Surrogate-model predictions

{"compound": "orthorhombic CoB(110)/chalcopyrite MgGeAs2(001)", "method": "ML-predicted r²SCAN+rVV10", "remark": "this method failed a lab check: work of separation", "interfacial work of separation [J/m²]": 2.55}
{"compound": "cubic CoGa(110)/monoclinic SrBi2O4(100)", "method": "ML-predicted r²SCAN+rVV10", "remark": "this method failed a lab check: work of separation", "interfacial work of separation [J/m²]": 0.43}
{"compound": "P6222 TaGe2(0001) on Pmmn Cu3Al(100)", "method": "ML-predicted r²SCAN+rVV10", "interfacial work of separation [J/m²]": 2.89}
{"compound": "hexagonal Re(0001)/MgCu2-type ScNi2(100)", "method": "ML-predicted r²SCAN+rVV10", "interfacial work of separation [J/m²]": 4.37}
{"compound": "tetragonal Pd4S(110)/CsCl-type TiRe(110)", "method": "ML-predicted r²SCAN+rVV10", "interfacial work of separation [J/m²]": 4.87}
{"compound": "CaCu5-type ThIr5(0001)/cubic HfB12(111)", "method": "ML-predicted r²SCAN+rVV10", "interfacial work of separation [J/m²]": 6.36}
{"compound": "tetragonal W2B(001)/cubic LaAlO3(100)", "method": "ML-predicted r²SCAN+rVV10", "remark": "this method failed a lab check: work of separation", "interfacial work of separation [J/m²]": 2.83}
{"compound": "hexagonal WC(10-10)/cubic RbCl(100)", "method": "ML-predicted r²SCAN+rVV10", "remark": "this method failed a lab check: work of separation", "interfacial work of separation [J/m²]": 0.33}